## interface between NbCrN and AlGaN₂(10-10)
ML-r²SCAN with HSE06 band edges results
remark: this method failed a lab check
Schottky barrier height for electrons: 1.73 eV

## Y10La6As (R32)
ML-r2SCAN results
estimated E_g: 0.00 eV

## Sb(0001) on Ni2B(112) (CuAl2 structure)
ML-r²SCAN+rVV10 results
remark: this method failed a lab check
interfacial work of separation: 1.83 J/m2

## Ca₃SbP (Pm-3m), (310) facet
ML-r²SCAN+rVV10 results
IP: 3.04 eV

## Ni₂TiO₄ (nickel orthotitanate) (P4₃22)
ML-r²SCAN, quasi-harmonic to first order results
mean linear thermal expansion coefficient at room temperature from r2SCAN: 6.9 ppm/K

## intermetallic Y₂MnFe₄Pd₁₀ (I4/mmm)
ML-r2SCAN results
estimated E_g: 0.00 eV

## intermetallic Y₂Ag₂₂Mo₂Pt (Immm)
ML-r2SCAN results
E_form: 0.02 eV atom⁻¹

## SrAl₂Te₂S₂ (Cccm), (011) facet
an ML model of the study of adsorption in HSE06 (starting from r²SCAN+rVV10's structures) results
O adsorption energy (HSE06): 0.84 eV

## popovite (Cu₅O₂(AsO₄)₂)
ML-r2SCAN results
bulk modulus K: 83 GPa

## Zn₂SiO₄(11-20) on Cu₂ZnGeTe₄(100), lattice match 2
ML-r²SCAN+rVV10 with HSE06 band edges results
valence band offset (film relative to the substrate): -3.22 eV

## rubidium scandium chloride Rb₃Sc₂Cl₉ (R-3c), at 300 K
ML-r²SCAN+rVV10 results
lattice thermal conductivity without isotope scattering: 0.50 W m⁻¹ K⁻¹

## Ru (elemental ruthenium) (P6₃/mmc), dilute-limit V incorporation
ML-r2SCAN results
solution energy referenced to the solute's elemental chemical potential: -0.66 eV

## intermetallic HoPt₂V₂ (P4/nmm), neutral vanadium monovacancy, V-rich
ML-r2SCAN results
defect formation energy: 1.78 eV

## lithium cadmium titanium oxide Li₂CdTiO₄ (I-4m2), (101) facet
ML-r2SCAN results
surface energy γ: 0.77 J/m2

## yttrium cobalt nickel boride YCoNi₃B (P6/mmm)
ML-PBEsol results
modulus of elasticity in shear: 79 GPa

## amorphous Ga₀.₈₁Si₀.₁₉Ox
ML-r²SCAN+rVV10 results
remark: a learned potential made the glass
formation energy relative to the pure elements: -2.19 eV atom⁻¹